Estimates from a network trained on simulations for known or invented materials.

a P6/mmm NbB$_{2}$(10$\bar{1}$1)/F$\bar{4}$3m BAs(110) Schottky contact was studied in ML-r2SCAN+rVV10 with HSE06 band edges (remark: this method failed a lab check), where its n-type Schottky barrier height equals 1.30 eV.
Within ML-r2SCAN+rVV10 with HSE06 band edges, a R$\bar{3}$m PtCoO$_{2}$(01$\bar{1}$2)/Fm$\bar{3}$m PbS(110) Schottky contact (remark: this method failed a lab check) is found to have an n-type Schottky barrier height of -0.07 eV.
Within ML-r2SCAN+rVV10 with HSE06 band edges, I4/mmm TaNi2(001) on R3m GeTe(11-20) (remark: this method failed a lab check) is found to have an n-type Schottky barrier height of 0.53 eV.
Within ML-r2SCAN+rVV10 with HSE06 band edges, a P6/mmm TaB$_{2}$(10$\bar{1}$1)/C2/c Y$_{2}$SiO$_{5}$(20$\bar{1}$) Schottky contact (remark: this method failed a lab check) is found to have an n-type Schottky barrier height of 2.41 eV.
a Pm$\bar{3}$m RuAl(110)/Fm$\bar{3}$m BaS(100) Schottky contact, lattice match 2 was studied in ML-r2SCAN+rVV10 with HSE06 band edges (remark: this method failed a lab check), where its n-type Schottky barrier height equals 0.51 eV.
an Im$\bar{3}$m Cs(110)/P4$_{2}$/nmc HfO$_{2}$(100) Schottky contact was studied in ML-r2SCAN+rVV10 with HSE06 band edges (remark: this method failed a lab check), where its n-type Schottky barrier height equals 1.37 eV.
Within ML-r2SCAN+rVV10 with HSE06 band edges, Fm-3m Pt(100) on Cmc21 Si2N2O(110) (remark: this method failed a lab check) is found to have an n-type Schottky barrier height of 4.54 eV.
an I4/mmm Y$_{2}$BiO$_{2}$(103)/Pnma SrIn$_{2}$O$_{4}$(001) Schottky contact was studied in ML-r2SCAN+rVV10 with HSE06 band edges (remark: this method failed a lab check), where its n-type Schottky barrier height equals 0.06 eV.